Estimated by a model fitted to DFT

We ran estimated HSE06 on interstitially diffusing Ba in the +2 charge state in zircon, ZrSiO4 and found that its activation energy for migration is 0.48 eV.
When Ti on In's site next to interstitial Cr in bixbyite In2O3 is calculated with estimated HSE06, the binding energy evaluated at the conduction band's bottom is 0.29 eV.
We ran ML-predicted HSE06 on the Si-on-B substitution next to Co at an interstitial site in h-BN (space group P63/mmc) (remark: shallow levels aren't counted) and found that its E(-1/-2) − E_VBM is 5.49 eV.
We ran ML-HSE06 on an extra Mn atom between lattice sites and the V_Sb defect on neighbouring sites in zinc-blende GaSb and found that its energy lowering upon pairing, v_Sb(+1) + Mn_i(0) → v_Sb–Mn_i(+1) is 1.54 eV.
We ran ML-HSE06 on the nearest-neighbour configuration of the Re_Al substitutional defect and one Ga atom in place of a host Al atom in wurtzite AlN (remark: shallow levels aren't counted) and found that its +1/0 ionization level above the VBM is 3.32 eV.
When Sn on the Ge sublattice in the first coordination shell of substitutional Ti on the Ge site in rutile GeO2 is calculated with estimated HSE06, the binding energy (positive if they attract) (between neutral defects) is 0.01 eV.
We ran ML-estimated HSE06 on a Te atom occupying an O site beside Cl at an O site in monoclinic ZrO2 (space group P21/c) (remark: shallow levels aren't counted) and found that its ε(0/-1) above the valence band maximum is 4.84 eV.
When K substituting for Hf and K substituting for Hf side by side in monoclinic HfO2 (space group P21/c) is calculated with surrogate HSE06 (remark: shallow levels aren't counted), the location of ε(-1/-2) above the valence band edge is 1.26 eV.
We ran ML-predicted HSE06 on the nearest-neighbour pair of the La monovacancy and In substituting for La in hexagonal La2O3 and found that its complex binding energy with E_F at the conduction band's bottom is -0.44 eV.
When a complex of substitutional Ge on the Si sublattice and Te substituting for Si in 4H-SiC is calculated with ML-predicted HSE06, the binding energy (positive if they attract) (Ge_Si(0) + Te_Si(0) → Ge_Si–Te_Si(0)) is -0.05 eV.
When Br_O–V_O pair [+3] in rhombohedral LiTaO3 is calculated with ML-predicted r2SCAN, the rate-limiting migration barrier is 2.27 eV.
We ran ML-predicted r2SCAN on the +1 state of Cu atom at an interstitial site in Hf0.5Zr0.5O2 in hafnia's polar orthorhombic form, with Hf and Zr in alternate (001) planes and found that its migration barrier is 1.05 eV.
When the 0 state of Cr on interstitial sites in silicon is calculated with estimated r2SCAN, the long-range migration barrier is 0.87 eV.
When Ge in interstitial configuration [-2] in rock-salt MgO is calculated with surrogate r2SCAN, the migration barrier is 1.18 eV.
We ran ML-r2SCAN on P migration by the interstitial mechanism in SiO2 (space group P3221) (α-quartz, charge +5) and found that its energy barrier for diffusion (excluding formation) is 1.44 eV.
When N migration by the vacancy mechanism in HfSiO4 (space group I41/amd) (zircon-type, on O's site, paired with a vacancy of O, charge +3) is calculated with ML-estimated r2SCAN, the migration energy is 2.04 eV.
We ran estimated HSE06 on Na substituting for Si beside B at a Si site in zinc-blende SiGe (space group F-43m) (an ordered alloy) and found that its binding energy associated with B_Si(-1) + Na_Si(+1) + h⁺ → B_Si–Na_Si(+1) is 0.66 eV.
We ran estimated HSE06 on a nearest-neighbor pair of a K atom at an interstitial site and P in place of one O atom in monoclinic Ga2O3 (remark: shallow levels aren't counted) and found that its ε(+5/+4) − E_V is 0.87 eV.
We ran ML-estimated HSE06 on Hf on Mo's site next to Zn on Mo's site in bulk 2H-MoS2 and found that its equilibrium binding energy at mid-gap is 0.06 eV.
We ran estimated HSE06 on an interstitial C atom and a vacant Al site on neighbouring sites in α-Al2O3 and found that its binding energy (positive if they attract) (v_Al(-3) + C_i(+2) → v_Al–C_i(-1)) is 5.03 eV.
We ran ML-predicted HSE06 on a complex of substitutional Mg on the In sublattice and Sn substituting for In in CuAu-I ordered InGaAs2 (space group P-4m2) (an ordered alloy) and found that its binding energy of the pair in charge state 0 is 0.24 eV.
We ran ML-predicted HSE06 on Sn on Ga's site next to interstitial O in α-GaN (remark: shallow levels aren't counted) and found that its ε(+1/-1) − E_V is 2.06 eV.
When interstitial C atoms, q = 0 in ZnTe (zinc-blende) is calculated with ML-predicted r2SCAN, the diffusion barrier is 0.63 eV.
When one Na atom in an interstitial position with an extra Li atom between lattice sites as its nearest neighbour in anatase (TiO2) is calculated with ML-estimated HSE06, the binding energy for all-neutral constituents is -0.02 eV.